amorphous Al-Si-P-O (cation ratio Al:Si:P = 67:20:13) by ML-r2SCAN+rVV10 (remark: a learned potential made the glass) -> ΔE_form -3.03 eV per atom
amorphous cobalt-aluminum-phosphorus (48 at.% Co, 12 at.% Al and 40 at.% P) by ML-r2SCAN (remark: a learned potential made the glass) -> ΔE_form -0.33 eV per atom